crystal & functional & remark & density [g/cm³] \\
\hline
a-MgO-TiO2 (29 mol% TiO2, balance MgO) & ML-r2SCAN+rVV10 & a learned potential made the glass & 3.34 \\
amorphous SrO/Al2O3/B2O3-doped SiO2 (10.2 mol% SrO, 9.7 mol% Al2O3 and 4 mol% B2O3) & ML-r2SCAN+rVV10 & a learned potential made the glass & 2.51 \\
a-In2O3-SnO2-Al2O3 (21.4 mol% SnO2 and 8 mol% Al2O3, balance In2O3) & ML-r2SCAN+rVV10 & a learned potential made the glass & 6.60 \\
amorphous Na2O/Al2O3-doped SiO2 (12.7 mol% Na2O and 7.8 mol% Al2O3) & ML-r2SCAN+rVV10 & a learned potential made the glass & 2.33 \\
a-S55Te34Sb8Zr3 & ML-r2SCAN+rVV10 & a learned potential made the glass & 4.11 \\
a-ZrO2-HfO2-Y2O3 (22.6 mol% HfO2 and 7.5 mol% Y2O3, balance ZrO2) & ML-r2SCAN+rVV10 & a learned potential made the glass & 6.32 \\
amorphous Co75P13B12 oxide & ML-r2SCAN+rVV10 & a learned potential made the glass & 4.51 \\
Ti48Zr29W23 metallic glass & ML-r2SCAN meta-GGA & a learned potential made the glass & 8.16 \\
amorphous Zr53Si47 & ML-r2SCAN meta-GGA & a learned potential made the glass & 5.50 \\
Ni40Co33B27 metallic glass & ML-r2SCAN meta-GGA & a learned potential made the glass & 8.17 \\
a-Zn39Se34Te27 & ML-r2SCAN+rVV10 & a learned potential made the glass & 5.10 \\
a-Nb0.96W0.04O1.53N0.66 & ML-r2SCAN+rVV10 & a learned potential made the glass & 4.89 \\
amorphous Bi59Si27S14 & ML-r2SCAN+rVV10 & a learned potential made the glass & 6.15 \\
amorphous Ta66Ti34 oxide & ML-r2SCAN+rVV10 & a learned potential made the glass & 6.57 \\
amorphous Ta59Ni41 oxide & ML-r2SCAN+rVV10 & a learned potential made the glass & 7.35 \\
a-SiO2-ZnO (42 mol% ZnO, balance SiO2) & ML-r2SCAN+rVV10 & a learned potential made the glass & 3.28 \\